Estimates, from a fitted model

# ML-estimated band gap energy [electron volts]; ML-estimated bulk modulus [GPa]; ML-estimated volume per atom [Å^3]; ML-estimated thermal conductivity [W/mK]; ML-estimated formation energy [eV/at.]
Pr4Ti(SeO)4 0.42 79 20.4 1.5 -2.86
Cu2.07Zn1.06Ge0.86Si0.03Sn0.07Se4 1.4 67 21.8 2.7 -0.45
Fe2.72Ti0.28O4 1.6 181 10.47 5.2 -1.84
LiEu₄Ga₀.₇₅B₂.₂₅N₆ 1.4 91 14.64 4.2 -1.19
CdTbNaSe₃ 2.4 38.2 26.1 1.2 -1.46
Nb₃Pr₂KN₄O₅ 2.2 132 13.87 2.5 -2.30
InGaY₄S₉ 2.7 70 22.4 1.3 -1.84
Nb₃GeTe₆ 0.11 56 26.0 1.3 -0.56